ordered Ti2Cu2Si2.25Ge0.75 (Cmcm)
functional: ML-r2SCAN
cohesive energy: 4.85 eV/atom

VMoRuPt (Pban)
functional: ML-r2SCAN
elastic constant (C12): 221 GPa

Y7CrIn4O8 (I4/mmm)
functional: ML-r2SCAN
zero point energy: 44.6 meV/atom

ZnAl5S8 (F-43m)
functional: ML-r2SCAN
elastic constant (C44): 61.6 GPa

ZnGa4TePdS7 (Imm2)
functional: ML-r²SCAN+rVV10
electron density of states mass: 2.22 m_e

ordered Ta0.5Nb0.5Rh (P4/mmm)
functional: ML-r2SCAN
resistivity times mean free path along worst axis: 7.2 ×10⁻¹⁶ Ω m²

Zn2Sn2P3N (C2)
functional: ML-r2SCAN
longitudinal sound speed: 5.51 km/s

C23H15FO (P2_1)
functional: ML-r²SCAN + SOC
conduction spin splitting: 0.0 meV

Pt2Be2GeO7 (P-42_1m)
functional: ML-r2SCAN
largest longitudinal d: 0.7 pC/N

MgZn4Ge (P42mc)
functional: ML-r2SCAN
reflectance (450 nm): 74.2 %

Au3NbS4 (P1)
functional: ML-HSE06
predicted band gap with spin-orbit coupling: 1.67 eV

Co(0001) on C-ended W2C(110) (ζ-Fe2N structure)
functional: ML-r²SCAN+rVV10
spacing: 1.60 Å

NiAl15Se16S8 (P321)
functional: ML-r²SCAN+rVV10
cohesive energy: 4.19 eV/atom

K3Li7Th2Si2O13 (C2)
functional: ML-r²SCAN shifted to the HSE06 gap
direct absorption at 589 nm: 0.0 per μm

FeB13C2 (Imma), nitrogen replacing carbon (N(C)), under the most favorable growth conditions for the defect
functional: ML-r²SCAN with HSE06 band edges
remark: further charges may be stable
formation energy with Fermi level at valence band top (charge +1): 0.31 eV

CaIr4Sn6 (I-42m)
functional: ML-r2SCAN
elastic constant (C13): 83 GPa